Surrogate-model predictions

Crystal, Symmetry, Case, Method, Result
BAs, -, "interstitially diffusing Au in the -1 charge state, zinc-blende", estimated HSE06, rate-limiting migration barrier 1.23 eV
monoclinic ZrO2, -, interstitial Pt in charge state +4, ML-predicted r2SCAN, migration barrier 3.46 eV
beryllium oxide, #186, "diffusion of interstitial vanadium, wurtzite, doubly positive", ML-r²SCAN, migration barrier 1.94 eV
3C-SiC, -, Re_Si + V_Si complex in the +2 charge state, ML-estimated r2SCAN, kinetic barrier to long-range diffusion 5.53 eV
HfO2, P21/c, "migration of interstitial iodine, monoclinic, charge +1", surrogate HSE06, energy barrier for diffusion (excluding formation) 1.92 eV
bulk 2H-MoS2, -, "W atom at an interstitial site, q = 0", ML-estimated r2SCAN, migration enthalpy 1.44 eV
ZnSe, -, "interstitial Ru atoms, q = +3, zinc-blende", ML-estimated HSE06, kinetic barrier to long-range diffusion 1.3 eV
WS2, -, "interstitial Be atoms with charge +2, bulk 2H", estimated HSE06, migration barrier 0.63 eV
In2O3, -, "Zn_int carrying total charge 0, bixbyite", estimated r2SCAN, diffusion barrier 0.63 eV
CaF2, -, "+5 state of Ta atom at an interstitial site, fluorite-type", surrogate HSE06, long-range migration barrier 3.31 eV
GeO2, P42/mnm, "vacancy-mediated bromine diffusion, rutile, on O's site, paired with a vacancy of O, charge +1", ML-estimated HSE06, rate-limiting migration barrier 3.77 eV
zinc-blende GaAs, -, "C interstitial, q = +2", ML-r2SCAN, migration enthalpy 1 eV
TiN, -, "F_Ti bound to a nearest-neighbour Ti vacancy, rock-salt", ML-r2SCAN, migration barrier 3.79 eV
garnet Y3Al5O12, -, Te_i in the 0 charge state, ML-r2SCAN, migration barrier 0.77 eV
AlAs, F-43m, "W interstitial, q = 0, zinc-blende", surrogate r2SCAN, long-range migration barrier 1.57 eV
CdTe, F-43m, "Mn_int, q = 0, zinc-blende", ML-predicted r2SCAN, hopping barrier for long-range diffusion 0.42 eV